Machine-learning estimates, not calculations

| crystal | system | theory | result |
|---|---|---|---|
| 4H-SiC | complex of substitutional H on the Si site and the Ge-on-Si substitution at nearest-neighbour separation | ML-predicted HSE06 | binding energy (positive if they attract) (between neutral defects) 0.19 eV |
| monoclinic HfO2 | Na atom at an interstitial site beside W replacing a Hf atom | surrogate HSE06 | binding energy (positive if they attract) (W_Hf(-1) + Na_i(+1) → W_Hf–Na_i(0)) 0.54 eV |